Nd5Te4 (R-3m) / ML-DFT-r2SCAN / bulk modulus 55 GPa
largely disordered LuTi on amorphous Al2O3 with 2 O/nm² between them / ML-DFT-r2SCAN (remark: a learned potential made the glass) / unrelaxed work of separation 4.4 J/m²
V6SiIn12 (R-3) / ML-r2SCAN+rVV10 / bulk modulus 76 GPa
1L-BiOCl on a ZrTe2 electrode / ML-r2SCAN+rVV10 with HSE06 band edges (remark: this method failed a lab check) / electron barrier 0.3 eV
amorphous As44Zn38Al18 oxide / ML-DFT-r2SCAN (remark: a learned potential made the glass) / static dielectric constant 10
amorphous Y53Ga39Mg8 oxide / ML-DFT-r2SCAN (remark: a learned potential made the glass) / static dielectric constant 15
AgMgScF6 (P-31c) / ML-DFT-r2SCAN (remark: without LO-TO splitting) / highest zone-center phonon 555 cm⁻¹
(102) CaAg2SiTe4 surface (I-42m) / ML-r2SCAN+rVV10 / surface energy 0.4 J/m²
Fm-3m Pd(111) on Pm-3m VAl3(110) / ML-r2SCAN+rVV10 (remark: this method failed a lab check) / work of separation 4.7 J/m²
Rb2Se2 (Pbam) / ML-DFT-HSE06 / estimated band gap 2.1 eV
(110) Ta2Au6Al surface (Fmmm) / ML-DFT-r2SCAN / work function 4.9 eV
Ag2Pd(AsO4)2 (P-1) / ML-DFT-r2SCAN / static dielectric constant 10